* Sr8ScB3N8F4 (Pnma), neutral Sr vacancy, Sr-rich: ML-DFT (r2SCAN) formation energy 5.46 eV